Learned estimates of DFT results.

We ran ML-RPBE on Ce2DyTe3As3 (102) (Pnma) and found that its DFT (RPBE) adsorption energy for C* is 3.8 eV.